Surrogate-model predictions

monoclinic HfO2, P dopant on an O site paired with a W dopant on a Hf site; surrogate HSE06 (remark: shallow levels aren't counted); (2-/-) double acceptor level above the valence band 5.03 eV
4H-SiC (P6_3mc, #186), Ag dopant on a Si site paired with a native C interstitial; surrogate HSE06 (remark: shallow levels aren't counted); (3-/2-) triple acceptor level above the valence band 3.1 eV
α-quartz SiO2 (P3221), Be on Si's site next to interstitial O; estimated HSE06 (remark: shallow levels aren't counted); (2-/-) double acceptor level above the valence band 4.53 eV